Please note that all values here are machine-learned estimates of the indicated method's results, not actual calculations or measurements. Some random noise has been added.

If you need the work of separation after relaxation for Ag(111) on La₂SiO₅(-101) with 4.8 atoms/nm² of C trapped beneath the film (remark: not checked against measurements), ML-estimated DFT-r2SCAN gives 0.1 J/m².
This section concerns an interface holding a sheet density of 1.1e15 S atoms per cm² between NiAl(110) and WSi-terminated W₅Si₃(110) (remark: not checked against measurements), whose relaxed interfacial work of separation in ML-estimated DFT-r2SCAN is 1.4 J/m².
In the ML-estimated r²SCAN+rVV10 description of Sb(0001) on Ta₂O₅(100) with 9.4 atoms/nm² of C trapped beneath the film (remark: this method failed a lab check: a work of adhesion's change between two substrates), the relaxed adhesion energy (work per area to split the interface, minimized over which surface keeps the impurity) is about 0.46 J/m².
As for the W(110)/Ta-terminated tungsten carbide-type TaN(10-12) stack with Al at 10.5 atoms per nm² between the layers (remark: this method has passed no lab check, and failed one on pairs that react), the relaxed work of separation with ML-estimated r²SCAN+rVV10 comes out at 3.7 J/m².
In the ML-estimated r²SCAN+rVV10 description of the Ru(0001)/tetragonal zirconia-type HfO₂(001) interface after the addition of 9.2 atoms/nm² of C (remark: this method failed a lab check: a work of adhesion's change between two substrates), the impurity-modified work of separation is 1.18 J/m².
